Calculated results with some random noise added

Compound  Space group  Case  Method  Remark  Result
α-quartz SiO2  -  O_i defect adjacent to the C_Si substitutional defect  approximate HSE06  the host may rearrange around C_Si–O_i(+2)  energy released by the reaction C_Si(+1) + O_i(+1) → C_Si–O_i(+2) 2.05 eV
anatase TiO2  -  Y on the Ti sublattice next to one Mg atom in place of a host Ti atom  approximate HSE06  the host may rearrange around Mg_Ti–Y_Ti(0)  energy of the 0/-1 transition below the conduction band bottom 1.54 eV
monoclinic ZrO2  P21/c  1NN complex of Sr at a site normally held by Zr with Nb substituting for Zr  approximate HSE06  -  binding energy of the complex formed via Nb_Zr(-1) + Sr_Zr(-2) → Nb_Zr–Sr_Zr(-3) -0.31 eV
beta-Si3N4  P63/m  complex of Ge at a Si site and an O atom occupying a N site  approximate HSE06  -  transition level above valence band (+1/-1) 3.17 eV
monoclinic HfO2  P21/c  S on O's site next to Y on Hf's site  approximate HSE06  a level of S_O–Y_Hf may be missing  +1/-1 transition level relative to the CBM (downward) 2.73 eV
wurtzite AlN  P63mc  H atom at an interstitial site beside a H atom at an interstitial site  approximate HSE06  -  binding energy with pair and constituents neutral 3.66 eV
diamond  -  O_C substitution next to O in place of one C atom  approximate HSE06  -  +1/0 level, VBM-referenced 2.69 eV
InGaZnO4  P2/m  empty O lattice site directly beside a vacancy left by a missing In atom, an ordered alloy  approximate HSE06  -  binding energy (positive if they attract) (v_In(-2) + v_O(+2) → v_In–v_O(0)) 2.08 eV
cuprite Cu2O  -  nearest-neighbour pair of a single N atom replacing O and the Zn-on-Cu substitution  approximate HSE06  -  binding energy for all-neutral constituents 1.63 eV
HfSiO4  I41/amd  nearest-neighbor pair of a Si_Hf substitution and aluminum substituting for silicon  approximate HSE06  Al_Si–Si_Hf can rearrange into a lower defect  -2/-3 ionization level above the VBM 5.9 eV
α-Al2O3  -  Al vacancy  approximate HSE06  the host may rearrange around v_Al(+1); v_Al can rearrange into a lower defect  CBM-referenced depth of ε(+1/0) 6.82 eV
wurtzite GaN  -  missing nitrogen atom beside a scandium atom occupying a gallium site  approximate HSE06  -  equilibrium binding energy at mid-gap -0.06 eV